Estimated by a model fitted to DFT

## film of CaCO₃ (101̄4) on As₂Te₃ (100)
ML-r²SCAN+rVV10 results
work of separation: 0.24 J/m2

## film of Y₂O₃ (110) on GdGaO₃ (100)
ML-r²SCAN+rVV10 results
work of separation: 1.92 J/m2

## P4/mmm FePt(100) on F-43m GaAs(100)
ML-r²SCAN+rVV10 results
remark: this method failed a lab check: work of separation
work of separation: 2.55 J/m2

## film of TiTe₂ (0001) on HfC (100)
ML-r²SCAN+rVV10 results
work of separation: 0.78 J/m2

## film of TaRu (101) on Zn₂PN₃ (100)
ML-r²SCAN+rVV10 results
remark: this method failed a lab check: work of separation
work of separation: 2.61 J/m2

## film of Rh₂P (110) on CuInS₂ (103)
ML-r²SCAN+rVV10 results
remark: this method failed a lab check: work of separation
work of separation: 1.64 J/m2

## film of Ti₃InN (100) on ZrRu (100)
ML-r²SCAN+rVV10 results
work of separation: 4.41 J/m2

## film of Pt₂Si (112) on LiCl (100)
ML-r²SCAN+rVV10 results
remark: this method failed a lab check: work of separation
work of separation: 0.33 J/m2

## film of MoN (101̄0) on PdHg (101)
ML-r²SCAN+rVV10 results
work of separation: 2.16 J/m2

## film of AgAuF₄ (100) on Cs₂PtC₂ (101̄0)
ML-r²SCAN+rVV10 results
work of separation: 0.86 J/m2

## Pnma PtSi(100) on I4/mmm SrO2(001)
ML-r²SCAN+rVV10 results
remark: this method failed a lab check: work of separation
work of separation: 3.33 J/m2

## film of Cu₁₅Si₄ (100) on MgAg (100)
ML-r²SCAN+rVV10 results
work of separation: 2.44 J/m2

## La (001) in contact with ReB₂ (101̄0)
ML-r²SCAN+rVV10 results
remark: this method has passed no lab check, and failed one on pairs that react
work of separation: 3.31 J/m2

## film of ScTe (101̄0) on PtTe₂ (0001)
ML-r²SCAN+rVV10 results
work of separation: 0.35 J/m2

## film of RhTe (101̄0) on NaBr (110)
ML-r²SCAN+rVV10 results
remark: this method failed a lab check: work of separation
work of separation: 0.38 J/m2

## film of Zr (0001) on TaTe₂ (201̄)
ML-r²SCAN+rVV10 results
work of separation: 1.91 J/m2

## film of Zr₅Al₃C (101̄0) on LiPd (0001)
ML-r²SCAN+rVV10 results
work of separation: 3.57 J/m2

## film of WSi₂ (101) on PtSn₂ (111)
ML-r²SCAN+rVV10 results
work of separation: 1.44 J/m2

## I41/amd YSi2(001) on Pm-3m TlCl(100)
ML-r²SCAN+rVV10 results
remark: this method failed a lab check: work of separation
work of separation: 0.42 J/m2

## film of tetragonal MoO₂ (101) on LaCrO₃ (110)
ML-r²SCAN+rVV10 results
remark: this method failed a lab check: work of separation
work of separation: 2.17 J/m2

## Pm-3m LaAlO3(100) on Cmc21 Bi2GeO5(100)
ML-r²SCAN+rVV10 results
work of separation: 2.23 J/m2

## Al(111) on TaN(001) (rock salt structure)
ML-r²SCAN+rVV10 results
remark: this method has passed no lab check, and failed one on pairs that react
work of separation: 2.08 J/m2

## film of Os (101̄1) on GdScO₃ (110)
ML-r²SCAN+rVV10 results
remark: this method failed a lab check: work of separation
work of separation: 1.91 J/m2

## Pm-3m ThTe(100) on P4/nmm ZrS(001)
ML-r²SCAN+rVV10 results
work of separation: 1.89 J/m2